Surrogate-model predictions

According to estimated r2SCAN+rVV10, the ZrRu(100)/TaIr₃(100) interface has a work per unit area to separate the interface into two free surfaces of 5.33 J/m².
At the estimated r2SCAN+rVV10 level, the Ir(110)/RhSi(111) interface shows a work per unit area to separate the interface into two free surfaces of 4.53 J/m².
At the estimated r2SCAN+rVV10 level, the MgAl₂O₄(111)/LuPO₄(110) interface shows a work per unit area to separate the interface into two free surfaces of 1.73 J/m².
At the estimated r2SCAN+rVV10 level, the Pt₂Te₃(0001)/NiPS₃(001) interface (remark: this method failed a lab check: work of separation) shows a work per unit area to separate the interface into two free surfaces of 0.31 J/m².
According to estimated r2SCAN+rVV10, the Mo(110)/Zr-terminated orthorhombic perovskite-type SrZrO₃(101) interface (remark: this method failed a lab check: a work of adhesion's change between two substrates) has a reversible work per unit area to separate the interface into two free surfaces of 1.73 J/m².
According to estimated r2SCAN+rVV10, the Pd₄Se(001)/NaI(100) interface (remark: this method failed a lab check: work of separation) has a work per unit area to separate the interface into two free surfaces of 0.87 J/m².
According to estimated r2SCAN+rVV10, I4/mcm Hf2Si(101) on I-42m Ag2BaGeS4(100) (remark: this method failed a lab check: work of separation) has a work per unit area to separate the interface into two free surfaces of 2.36 J/m².
At the estimated r2SCAN+rVV10 level, Im-3m Mo(100) on Fm-3m LaSb(100) shows a work per unit area to separate the interface into two free surfaces of 3.02 J/m².